Machine-learning estimates, not calculations

According to ML-HSE06, F migration by the vacancy mechanism in SiC [P63mc] (4H, on Si's site, paired with a vacancy of Si, charge +1) has a hopping barrier for long-range diffusion of 7.2 eV.